Surrogate-model predictions

gallium arsenide [F-43m, cubic], Pd hopping between interstitial positions, zinc-blende, q=0 by ML-predicted DFT-r2SCAN -> migration barrier 0.36 eV
germanium dioxide [P4_2/mnm, tetragonal], Bi hopping between interstitial positions, rutile, q=+3 by ML-predicted DFT-r2SCAN -> migration barrier 1.67 eV
beta-silicon nitride, Cr–K defect pair (Cr_i–K_i) by estimated DFT-HSE06 -> binding energy (energy released on pairing) for Fermi level at the valence band maximum -1.2 eV
zinc telluride [F-43m, cubic], Pd hopping between interstitial positions, zinc-blende, q=+2 by ML-DFT-r2SCAN -> migration barrier 0.64 eV
zirconium silicate [I4_1/amd, tetragonal], Fe hopping between interstitial positions, zircon-type, q=+1 by ML-estimated DFT-r2SCAN -> migration barrier 0.44 eV
monoclinic HfO2 [P21/c], C on Hf's site next to interstitial H by ML-predicted DFT-HSE06 -> binding energy (energy released on pairing) for (C_Hf–H_i)^{+3} formed from C_Hf^{+2} + H_i^{+1} 0.8 eV
wurtzite gallium nitride, Na–Ni defect pair (Na_Ga–Ni_i) by ML-DFT-HSE06 (remark: shallow levels aren't counted) -> transition level ε(+1/0) measured from the VBM 0.5 eV
calcium fluoride [Fm-3m, cubic], As hopping between interstitial positions, fluorite-type, q=+3 by surrogate DFT-HSE06 -> migration barrier 1.88 eV
wurtzite aluminum nitride [P6_3mc, hexagonal], H–N defect pair (H_i–N_i) by ML-estimated DFT-HSE06 (remark: shallow levels aren't counted) -> transition level ε(0/-2) measured from the VBM 4.27 eV
tin monoxide [P4/nmm, tetragonal], Br hopping between interstitial positions, tetragonal, q=-1 by ML-DFT-r2SCAN -> migration barrier 0.24 eV
lanthanum aluminate [R-3c, rhombohedral], W hopping between interstitial positions, rhombohedral, q=+1 by estimated DFT-r2SCAN -> migration barrier 1.94 eV
α-quartz silica [P3_221, trigonal], Al–Li defect pair (Al_Si–Li_i) by estimated DFT-HSE06 (remark: shallow levels aren't counted) -> transition level ε(0/-2) measured from the VBM 7.54 eV
cubic boron arsenide [F-43m, cubic], In–vacancy defect pair (In_B–Va_B) by ML-DFT-HSE06 -> binding energy (energy released on pairing) for (In_B–Va_B)^{-3} formed from In_B^{0} + Va_B^{-3} 0.63 eV
diamond cubic Si [Fd-3m], C on Si's site next to Pd on Si's site by ML-DFT-HSE06 -> binding energy (energy released on pairing) for neutral defects 0.62 eV
4H-silicon carbide [P6_3mc, hexagonal], As–As defect pair (As_C–As_Si) by surrogate DFT-HSE06 -> binding energy (energy released on pairing) for (As_C–As_Si)^{+2} formed from As_C^{+1} + As_Si^{+1} -0.53 eV
CdTe [F-43m], S migration by the interstitial mechanism, zinc-blende, charge -2 by surrogate DFT-r2SCAN -> migration barrier 1.03 eV